Estimates for ideal, clean interfaces

With estimated r2SCAN+rVV10, we obtain for Nb3Ge(111) (Pm-3n) on Pd4S(001) (P-421c) a work of separation of 4.66 J/m².
Calculations on PtTe2(0001) (P-3m1) on Be2C(111) (Fm-3m) with estimated r2SCAN+rVV10 (remark: this method failed a lab check: work of separation) yield a work of separation of 0.47 J/m².
Calculations on R-3m PtCoO2(0001) on Fd-3m Bi2Ir2O7(110) with estimated r2SCAN+rVV10 yield a work of separation of 3.82 J/m².
Calculations on Ni3B(001) (Pnma) on NiSb(10-10) (P63/mmc) with estimated r2SCAN+rVV10 yield a work of separation of 2.97 J/m².
Calculations on Sb2Te3(0001) (R-3m) on AlNbO4(001) (C2/m) with estimated r2SCAN+rVV10 yield a work of separation of 0.27 J/m².
With estimated r2SCAN+rVV10, we obtain for Be(0001) bonded to LiGaO2(100) (β-NaFeO2 type) (remark: this method failed a lab check: a work of adhesion's change between two substrates) a work of separation of 1.8 J/m².
With estimated r2SCAN+rVV10, we obtain for P63/mmc Nb2AlC(0001) on I-42m Cu2HgGeS4(001) (remark: this method failed a lab check: work of separation) a work of separation of 3.6 J/m².
With estimated r2SCAN+rVV10, we obtain for Cr5B3(101) (I4/mcm) on SrBi2Ta2O9(100) (Cmc21) (remark: this method failed a lab check: work of separation) a work of separation of 3.4 J/m².
Calculations on AlInP2(001) (P-4m2) [zincblende (100)] on Ge(100) (Fd-3m) with estimated r2SCAN+rVV10 yield a work of separation of 1.47 J/m².
Calculations on Ca3GeO(110) (Imma) on MgPSe3(0001) (R-3) with estimated r2SCAN+rVV10 yield a work of separation of 0.95 J/m².
Calculations on LaH2(111) (Fm-3m) on Ir4Si5(001) (P21/m) with estimated r2SCAN+rVV10 yield a work of separation of 2.49 J/m².
With estimated r2SCAN+rVV10, we obtain for Mo3Ge(111) (Pm-3n) on SrMg2N2(0001) (P-3m1) (remark: this method failed a lab check: work of separation) a work of separation of 2.72 J/m².
Calculations on V8N(100) (P42/mnm) on Lu2O3(110) (Ia-3) with estimated r2SCAN+rVV10 (remark: this method failed a lab check: work of separation) yield a work of separation of 2.1 J/m².
Calculations on LaS(100) (Fm-3m) on Mo3B2(201) (P4/mbm) with estimated r2SCAN+rVV10 yield a work of separation of 1.91 J/m².
Calculations on SrPd5(0001) (P6/mmm) on NbTe2(20-1) (C2/m) with estimated r2SCAN+rVV10 yield a work of separation of 1.81 J/m².
With estimated r2SCAN+rVV10, we obtain for Fm-3m Co(100) on I-42d SiO2(101) (remark: this method failed a lab check: work of separation) a work of separation of 1.92 J/m².
Calculations on Nb3Au(100) (Pm-3n) on Bi(01-12) (R-3m) with estimated r2SCAN+rVV10 yield a work of separation of 2.44 J/m².
Calculations on AuZn(111) (Pm-3m) on CuS(0001) (P63/mmc) with estimated r2SCAN+rVV10 yield a work of separation of 1.52 J/m².
With estimated r2SCAN+rVV10, we obtain for HfTe3(001) (P21/m) on CsCuO(010) (Cmcm) (remark: this method failed a lab check: work of separation) a work of separation of 0.43 J/m².
With estimated r2SCAN+rVV10, we obtain for Co2B(110) (I4/mcm) on ScSi(010) (Cmcm) a work of separation of 3.99 J/m².
With estimated r2SCAN+rVV10, we obtain for Ba3SnO(100) (Pm-3m) on YSi2(10-10) (P6/mmm) a work of separation of 1.39 J/m².
With estimated r2SCAN+rVV10, we obtain for MgB2(10-11) (P6/mmm) on Ru2Si(010) (Pnma) a work of separation of 3.55 J/m².
With estimated r2SCAN+rVV10, we obtain for TiSb2(101) (I4/mcm) on ScSe(100) (Fm-3m) a work of separation of 1.04 J/m².
With estimated r2SCAN+rVV10, we obtain for Co2FeAl(110) (Fm-3m) on ZrAl3(101) (I4/mmm) a work of separation of 3.35 J/m².
Calculations on Ta(111) (Im-3m) on BaAg2(011) (Imma) with estimated r2SCAN+rVV10 yield a work of separation of 1.89 J/m².
Calculations on PtSe2(0001) (P-3m1) on Fe2B(211) (I4/mcm) with estimated r2SCAN+rVV10 yield a work of separation of 1.38 J/m².
With estimated r2SCAN+rVV10, we obtain for Tc(0001) (P63/mmc) on CdTe(111)B (F-43m) (remark: this method failed a lab check: work of separation) a work of separation of 1.93 J/m².
Calculations on LiPd(0001) (P-6m2) on KSmS2(10-14) (R-3m) with estimated r2SCAN+rVV10 (remark: this method failed a lab check: work of separation) yield a work of separation of 1.21 J/m².
Calculations on Zr2Ni(110) (I4/mcm) on Al(100) (Fm-3m) with estimated r2SCAN+rVV10 yield a work of separation of 3.3 J/m².
With estimated r2SCAN+rVV10, we obtain for Im-3m Mo(111) on P42/mnm IrO2(110) a work of separation of 3.75 J/m².
With estimated r2SCAN+rVV10, we obtain for LaRh(010) (Cmcm) on ZnIn2Se4(001) (I-4) (remark: this method failed a lab check: work of separation) a work of separation of 1.89 J/m².
Calculations on Ta(110) (Im-3m) on CaAgP(10-10) (P-62m) with estimated r2SCAN+rVV10 (remark: this method failed a lab check: work of separation) yield a work of separation of 3.13 J/m².